Zn as a dilute alloying solute in silicon [No. 141] was studied in ML-r2SCAN, where its heat of solution from its element equals 0.7 eV.
Ba as a dilute alloying solute in body-centered cubic platinum was studied in ML-r2SCAN, where its heat of solution from its element equals 1.4 eV.
A dilute Nb solute in Ti [P63/mmc] was studied in ML-r2SCAN, where its heat of solution from its element equals 0.4 eV.
A dilute Ag solute in Sn [I41/amd] was studied in ML-r2SCAN, where its heat of solution from its element equals 0.4 eV.
Within ML-r2SCAN, a dilute Ga solute in Zr [P6/mmm] is found to have a heat of solution from its element of -0.8 eV.
Ge as a dilute alloying solute in body-centered cubic molybdenum was studied in ML-r2SCAN, where its heat of solution from its element equals 0.0 eV.
A dilute Ba solute in Cu [Fm-3m] was studied in ML-r2SCAN, where its heat of solution from its element equals 4.3 eV.